| compound | space group | method | result |
|---|---|---|---|
| Al5CsSb4Te2 | I-4m2, tetragonal | ML-HSE06 | electronic permittivity 8 |
| Ra3Zr3Sn2GeO15 | P1 | ML-r2SCAN | electronic permittivity by r2SCAN 4.0 |
| Sr5O13As3 | P63/m, hexagonal | ML-r2SCAN | electronic permittivity by r2SCAN 3.0 |
| Ta2Sr3O8 | C2/c, monoclinic | ML-r2SCANh | electronic permittivity 3.3 |
| FeCd7Ge4O16 | P-1, triclinic | ML-r2SCAN+U and HSE06 | electronic permittivity 3.8 |
| Hf2SnO6 | P42/mnm | ML-HSE06 | electronic permittivity 4.0 |
| perovskite praseodymium orthogallate | - | ML-HSE06, on the structure from r2SCAN+U | electronic permittivity 4.3 |
| W2Y3SbO12 | P2, monoclinic | ML-r2SCAN | electronic permittivity 4.9 |
| CsMnVO4 | Pnma | ML-HSE06 | electronic permittivity 3.3 |
| SnMgNa2S4 | C2, monoclinic | ML-HSE06 | electronic permittivity 4.2 |
| Hg3Te3SO12 | P-1 | ML-HSE06, on the structure from r2SCAN+rVV10 | electronic permittivity in HSE06 4.1 |
| hafnium oxysulfide (HfOS) | P213, cubic | ML-HSE06, on the structure from r2SCAN+rVV10 | electronic permittivity in HSE06 6.1 |